# Properties predicted by machine learning for real and hypothetical materials (not calculations)

1. Sc3AlC3(100) [Pnma, orthorhombic]: ML-r2SCAN meta-GGA γ_surf 1.6 J/m²
2. Mn3NiIr4 [Pmmm], (010) surface: ML-r2SCAN meta-GGA γ_surf 2.7 J/m²
3. Ba2Ge2As3P(110) [P4mm, tetragonal]: ML-r2SCAN+rVV10 γ_surf 0.6 J/m²
4. Nb4Rh4Fe9Os3La4(01-12) [R3, rhombohedral]: ML-r2SCAN+rVV10 γ_surf 2.2 J/m²
5. FeIr2Pd2C5(01-12) [P3m1, trigonal]: ML-r2SCAN meta-GGA γ_surf 1.8 J/m²
6. Sc6GaBi2 [P-62m], (10-10) surface: ML-r2SCAN meta-GGA γ_surf 1.0 J/m²
7. ScCo2B4(011) [Immm, orthorhombic]: ML-DFT (PBEsol) γ_surf 3.0 J/m²
8. Ba2Ta3Nb2PdRu(110) [Imma, orthorhombic]: ML-r2SCAN meta-GGA γ_surf 1.0 J/m²